ML estimates for possibly hypothetical materials.

[ML-r²SCAN] CuNiSc (I4mm): reflectance at the dip = 40.3 %